Surrogate-model predictions for real and hypothetical materials.

Q: What does ML-DFT-HSE06 give for hexagonal SrBi2O6 (P63/mcm)?
A: The predicted bandgap energy is 2.77 eV.